Q: What does ML-r2SCAN give for 34.2In2O3–52.3SrO–13.4SiO2 glass (mol%) (remark: a learned potential made the glass)?
A: The total dielectric constant (electronic + ionic) is 13.6.

Task: estimate the ML-r2SCAN result for Sn3GaNb7O22 [Amm2, no. 38].
Answer: predicted band gap Eg 1.69 eV

Task: estimate the ML-r2SCAN+rVV10 result for Ga2Sr3N4 [Pnna, no. 52].
Answer: modulus of elasticity in shear 47.5 GPa

Q: What does ML-HSE06 + SOC give for the Ga0.5In0.5As–AlSb0.4375P0.5625 heterointerface, strained to ZnSe (001) (remark: this method failed a lab check)?
A: The VBM of In0.5Ga0.5As relative to AlP0.5625Sb0.4375 is 0.16 eV.

Q: What does ML-r2SCAN with hybrid band edges give for Si covered by amorphous YN (remark: a learned potential made the glass; this method failed a lab check)?
A: The CBM of YN relative to Si is 0.26 eV.

Task: estimate the ML-r2SCAN+rVV10 result for Sn3Pd4Sb [P3m1, no. 156].
Answer: predicted band gap Eg 0.00 eV

Task: estimate the ML-r2SCAN+rVV10 with HSE06 band edges result for Bi2O3(−101) with a Sn(100) overlayer.
Answer: φBn 1.28 eV

Task: estimate the ML-BEEF-vdW, on RPBE's structures result for the (111) surface of TaW2Mo [Pmmm].
Answer: ΔE_ads of S* (DFT, BEEF-vdW) -2.85 eV

Q: What does ML-r2SCAN give for the Zr7MgSi8F4(10-12) surface [P321, no. 150]?
A: The E_vac − EF is 3.86 eV.

Q: What does ML-r2SCAN+rVV10 give for RuTa2Te6 [C2/m, no. 12]?
A: The intraband plasma frequency is 1.61 eV.

Q: What does ML-r2SCAN+rVV10 give for Tc7Re7MgTe28Se [C2/c, no. 15]?
A: The mh* is 1.21 m_e.

Task: estimate the ML-r2SCAN result for a V/BAs(001) Schottky contact.
Answer: interfacial energy σ 0.66 J m⁻²

Q: What does an ML model of a learned potential give for amorphous Si14Sb70Te16?
A: The mass density ρm is 5.57 g/cm³.

Q: What does ML-r2SCAN+rVV10 give for Cs2AgPdBr5 [P4/mmm]?
A: The mh* is 0.49 m_e.

Q: What does ML-r2SCAN+rVV10 give for amorphous Ta76La24 oxide (remark: a learned potential made the glass)?
A: The tensile modulus is 86 GPa.

Q: What does ML-PBEsol give for MgLaSrSbO6 [Pc, no. 7]?
A: The formation enthalpy is -2.70 eV per atom.

Q: What does ML-HSE06 give for the S_N defect in InZn2PN4 [Pmn21, no. 31] (remark: further charges may be stable)?
A: The trap level Et − Ev (0/+1) is 2.76 eV.

Q: What does an ML model of the study of adsorption in HSE06 (starting from r2SCAN's structures) give for the (10-17) surface of TaVC2 [R-3m]?
A: The N adsorption energy (HSE06) is -0.33 eV.

Q: What does ML-r2SCAN+rVV10 give for (NH4)2S5 [P21/c]?
A: The me* is 1.37 m_e.

Task: estimate the ML-r2SCAN result for a ScAs/Si(110) Schottky contact.
Answer: interfacial energy σ 1.10 J m⁻²

Task: estimate the ML-HSE06, on the structure from r2SCAN+U result for CuNa2O2 [Cmc21, no. 36].
Answer: high-frequency dielectric constant 3.35

Task: estimate the ML-r2SCAN+rVV10 with HSE06 band edges result for BaSnO3(110) [Pm-3m] on Si2CN4(100) [Aea2], coincidence cell 2.
Answer: VBM of BaSnO3 relative to Si2CN4 -1.05 eV

Task: estimate the ML-r2SCAN+rVV10 result for the Bi2ScNaRb2(110) surface [Ibam, no. 72].
Answer: surface formation energy 0.35 J m⁻²

Task: estimate the ML-r2SCAN+rVV10 with HSE06 band edges result for the Mo2GaC(0001) [P63/mmc]/Bi2In4S9(001) [P21/m] interface (remark: this method failed a lab check).
Answer: φBn 0.34 eV